LaRh<sub>2</sub>(110) [Fd-3m] on top of Fe<sub>3</sub>O<sub>4</sub>(100) [Fd-3m] was studied in ML-r2SCAN+rVV10 (remark: this method failed a lab check), where its work of separation equals 3.04 J/m². Within ML-r2SCAN+rVV10, Ni<sub>2</sub>B(110) [I4/mcm] on top of MoSe<sub>2</sub>(0001) [P6<sub>3</sub>/mmc], fit 2 (remark: this method failed a lab check) is found to have a work of separation of 1.43 J/m². Within ML-r2SCAN+rVV10, Fm-3m LaBi(100) on Cm B4C(010) (remark: this method failed a lab check) is found to have a work of separation of 2.01 J/m². Al<sub>4</sub>C<sub>3</sub>(0001) [R-3m] on top of ZnS(110) [F-43m] was studied in ML-r2SCAN+rVV10 (remark: this method failed a lab check), where its work of separation equals 0.42 J/m². Within ML-r2SCAN+rVV10, TaS<sub>2</sub>(0001) [P6<sub>3</sub>/mmc] on top of YOF(0001) [R-3m] (remark: this method failed a lab check) is found to have a work of separation of 0.28 J/m². Within ML-r2SCAN+rVV10, AlGaN<sub>2</sub>(100) [Pmc2<sub>1</sub>] [wurtzite (11-20)] on top of TiNiSn(110) [F-43m] (remark: this method failed a lab check) is found to have a work of separation of 2.29 J/m². K<sub>2</sub>SO<sub>4</sub>(100) [Pnma] on top of GaF<sub>3</sub>(01-12) [R-3c] was studied in ML-r2SCAN+rVV10 (remark: this method failed a lab check), where its work of separation equals 0.37 J/m². Within ML-r2SCAN+rVV10, Nb(111) [Im-3m] on top of Ru(10-10) [P6<sub>3</sub>/mmc] (remark: this method failed a lab check) is found to have a work of separation of 5.28 J/m². HoAs(100) [Fm-3m] on top of Zn<sub>2</sub>SnO<sub>4</sub>(001) [Imma] [spinel (100)] was studied in ML-r2SCAN+rVV10 (remark: this method failed a lab check), where its work of separation equals 1.64 J/m². NbBO<sub>4</sub>(100) [I4<sub>1</sub>/amd] on top of As<sub>2</sub>Te<sub>3</sub>(100) [C2/m] was studied in ML-r2SCAN+rVV10 (remark: this method failed a lab check), where its work of separation equals 0.31 J/m². Within ML-r2SCAN+rVV10, Amm2 KNbO3(010) on Pm-3m HfRu(110) (remark: this method failed a lab check) is found to have a work of separation of 2.32 J/m². Nb(110) [Im-3m] on top of Ni<sub>2</sub>In<sub>3</sub>(0001) [P-3m1], fit 2 was studied in ML-r2SCAN+rVV10 (remark: this method failed a lab check), where its work of separation equals 3.02 J/m².